Machine-learning estimates for materials that may not exist (not calculations).

## melt-quenched amorphous Al₁₉La₁₄.₈Sr₁₂.₅O₃₄.₃N₁₉.₃
ML-r2SCAN results
remark: a learned potential made the glass
predicted E_g (with band tails): 2.4 eV